All results below come from a machine-learned surrogate that estimates what the named method would give; none is a calculation or measurement. Some random noise has been added.

[ML-estimated HSE06] The pair dissociation energy (energy needed to split the neutral pair into isolated neutral defects) for a single Al vacancy in θ-Al2O3 after capturing interstitial Li is about 7.4 eV.
In ML-estimated HSE06, the neutral-pair binding energy (positive when the pair is more stable than its separate neutral parts) associated with a defect pair in wurtzite GaN with substitutional vanadium on the Ga site next to Li at an interstitial site is 1.0 eV.
Question: For the Cr_B substitutional defect paired with the Sc_i defect at nearest-neighbour distance in cubic BN (remark: all defects neutral), what is the defect-pair binding energy in ML-estimated HSE06? Answer: 3.2 eV.
With exchange and correlation described by ML-estimated HSE06, the binding energy (separated minus paired, all defects neutral) for the Pt-on-Mo substitution as a nearest neighbour of C on the S sublattice in bulk 2H-MoS2 is 1.1 eV.
Result for the first-neighbour pair formed by a vacancy on the O sublattice and Sb occupying one Cu site in cuprite Cu2O (remark: all defects neutral), ML-estimated HSE06 level, defect-pair binding energy: about 1.51 eV.
The binding energy (separated minus paired, all defects neutral) obtained with ML-estimated HSE06 for the 1NN complex of Sn on the In sublattice with the V_In defect in zinc-blende InP is about 1.02 eV.
The ML-estimated HSE06 prediction for the neutral binding energy (referenced to the two isolated neutral defects, positive if pairing is favoured) of an empty Ti lattice site immediately neighbouring a single Br atom replacing O in tetragonal SrTiO3 is 5.1 eV.
For the nearest-neighbour pair of the Cu interstitial and a single Mo interstitial in GaAs, the ML-estimated HSE06 binding energy (cost of moving the two defects far apart, all species neutral) is 0.5 eV.
In the case of the 1NN complex of P substituting for Si with the Nb interstitial in Si3N4 (P63/m), the neutral complex binding energy from ML-estimated HSE06 is 1.5 eV.
For monolayer MoSe2 containing a single W adatom and an adsorbed Ag atom as nearest neighbours (remark: all defects neutral), the defect-defect binding energy at the ML-estimated HSE06 level of theory is -0.6 eV.
The ML-estimated HSE06 data give the binding energy for a pair of adjacent defects in BAs (F-43m) comprising a single Si atom replacing As and substitutional Co on the B site (remark: all defects neutral) as 0.4 eV.
The ML-estimated HSE06 functional places the neutral-pair binding energy for a complex of Au occupying one Ge site and the Si_O substitutional defect at nearest-neighbour separation in GeO2 (P42/mnm) at 3.4 eV.
Note that the ML-estimated HSE06 complex binding energy (sum of the two neutral formation energies minus that of the neutral pair) for monolayer MoS2 containing a single Cu adatom and As on the S sublattice as nearest neighbours is 2.14 eV.
